Machine-learning estimates

Calculations on the (01-2) Ag3NbF12 surface (P-1) (from the bulk band edges) with ML-r²SCAN yield a valence band maximum below the vacuum level of 8.26 eV.

Calculations on the (001) Ca7Ni4HgO12 surface (C2) (from the bulk band edges) with ML-HSE06 yield a valence band maximum below the vacuum level of 4.86 eV.

Calculations on the (102) Ta4Ir5Sb5 surface (I-4) (from the bulk band edges) with ML-HSE06 yield a valence band maximum below the vacuum level of 5.01 eV.

Calculations on the (010) In2GaN3 surface (Cm) (from the bulk band edges) with ML-HSE06 yield a valence band maximum below the vacuum level of 5.79 eV.

Calculations on the (0001) Cs3RbAu6S5 surface (P31m) (from the bulk band edges) with ML-HSE06 yield a valence band maximum below the vacuum level of 4.42 eV.

With ML-HSE06, we obtain for the (010) surface of Mg3TaO5 (C2/m) (from the bulk band edges) a valence band maximum below the vacuum level of 3.19 eV.

With ML-r²SCAN, we obtain for the (11-20) Cs6CdO4 surface (P63mc) (from the bulk band edges) a valence band maximum below the vacuum level of 1.93 eV.

Calculations on the (01-13) Cd3SeS2 surface (P-3m1) (from the bulk band edges) with ML-r2SCAN+rVV10 yield a valence band maximum below the vacuum level of 5.66 eV.

Calculations on the (210) Mg3ZnSe4 surface (Pmn21) (from the bulk band edges) with ML-HSE06 yield a valence band maximum below the vacuum level of 6.78 eV.

Calculations on the (010) SbSO surface (P21/c) (from the bulk band edges) with ML-HSE06 yield a valence band maximum below the vacuum level of 5.72 eV.

With ML-r²SCAN, we obtain for the (100) PtMoO5 surface (P21) (from the bulk band edges) a valence band maximum below the vacuum level of 7.80 eV.

With ML-r2SCAN+U, we obtain for the (001) Na2MnP2O7 surface (P1) (from the bulk band edges) a valence band maximum below the vacuum level of 4.73 eV.

With ML-HSE06, we obtain for the (31-2) Pb2BiAuS4 surface (Cm) (from the bulk band edges) a valence band maximum below the vacuum level of 5.15 eV.

With ML-r2SCAN+rVV10, we obtain for the (100) PrHo3Au4O8 surface (Fm-3m) (from the bulk band edges) (remark: 4f levels left out) a valence band maximum below the vacuum level of 5.02 eV.

With ML-r2SCAN+U, we obtain for the (010) MgCoP2O7 surface (P21/c) (from the bulk band edges) a valence band maximum below the vacuum level of 6.77 eV.

With ML-r²SCAN, we obtain for the (11-1) M′-SmTaO4 surface (from the bulk band edges) (remark: 4f levels left out) a valence band maximum below the vacuum level of 7.35 eV.

Calculations on the (010) Ba2SiO4 surface (Pnma) (from the bulk band edges) with ML-r²SCAN yield a valence band maximum below the vacuum level of 5.67 eV.

Calculations on the (001) surface of BaCaBe4N4 (Pban) (from the bulk band edges) with ML-r²SCAN yield a valence band maximum below the vacuum level of 1.72 eV.

Calculations on the (31-1) Rb3Ba2PaS6 surface (C2/m) (from the bulk band edges) with ML-r2SCAN+rVV10 yield a valence band maximum below the vacuum level of 4.68 eV.

Calculations on the (021) Al2Te2S surface (C2221) (from the bulk band edges) with ML-r2SCAN+rVV10 yield a valence band maximum below the vacuum level of 6.19 eV.

With ML-HSE06, we obtain for the (100) C6H18Cl4P2Si surface (P21/c) (from the bulk band edges) a valence band maximum below the vacuum level of 6.89 eV.

With ML-HSE06, we obtain for the (110) Y7ScV8O32 surface (I-4) (from the bulk band edges) a valence band maximum below the vacuum level of 8.50 eV.

With ML-r²SCAN, we obtain for the (100) surface of Zn2SnO4 (Pbam) (from the bulk band edges) a valence band maximum below the vacuum level of 6.67 eV.

With ML-HSE06, we obtain for the (01-11) surface of La2Hf3O9 (P-3c1) (from the bulk band edges) a valence band maximum below the vacuum level of 7.04 eV.

With ML-r2SCAN+U, we obtain for the (03-31) surface of InMoO4 (P-3m1) (from the bulk band edges) a valence band maximum below the vacuum level of 7.08 eV.

Calculations on the (100) Ca4AlNbO8 surface (P21/c) (from the bulk band edges) with ML-r²SCAN yield a valence band maximum below the vacuum level of 5.05 eV.

With ML-HSE06, we obtain for the (131) K2PdO3 surface (C2/m) (from the bulk band edges) a valence band maximum below the vacuum level of 4.75 eV.

Calculations on the (0001) Sr4Pa2O9 surface (P63/m) (from the bulk band edges) with ML-r²SCAN yield a valence band maximum below the vacuum level of 3.69 eV.

With ML-r²SCAN, we obtain for the (110) Gd3GaO6 surface (Cmc21) (from the bulk band edges) a valence band maximum below the vacuum level of 5.41 eV.

Calculations on the (10-10) BaBi2O6 surface (P-31m) (from the bulk band edges) with ML-HSE06 yield a valence band maximum below the vacuum level of 7.71 eV.

Calculations on the (110) Sc4N2S3 surface (Pnnm) (from the bulk band edges) with ML-r²SCAN yield a valence band maximum below the vacuum level of 5.43 eV.

Calculations on the (301) orthorhombic YAlO3 surface (from the bulk band edges) with ML-HSE06 yield a valence band maximum below the vacuum level of 7.99 eV.